compound; symmetry; theory; result
Sc4Te3Se; R-3m; ML-r2SCAN+rVV10; E_coh (SOC) 4.66 eV per atom
Cd3Ni2Ge4O12; C2/c; ML-r2SCAN+U; FM stabilisation energy against the most favourable competing order -3 meV per magnetic atom